Calculated results with some random noise added

[approximate HSE] wurtzite aluminium nitride (space group P6_3mc, no. 186), Y–N defect pair (Y_Al–N_i): acceptor level (-/0) above E_v = 2.9 eV
[approximate HSE] α-aluminium oxide, C–Ge defect pair (C_Al–Ge_Al) (remark: C_Al–Ge_Al(-2) has rearranged away from the named sites; the host may rearrange around C_Al–Ge_Al(-2)): transition level (2-/0) above E_v = 5.08 eV